{"formula": "BeTeSOF₂", "sg": "P1̄", "xc": "ML-r²SCAN+rVV10 and r²SCAN", "elastic constant (C33) [GPa]": 45}
{"formula": "Y5SnSe4", "sg": "I4/m", "xc": "ML-r2SCAN", "elastic constant (C33) [GPa]": 186}